- CaAl$_3$Ga$_3$O$_{10}$ (calcium aluminum gallium oxide) in I4/m: ML-HSE06 hybrid DFT electronic part of the polarisability (α$_{el}$) 18.4 Å³ per formula unit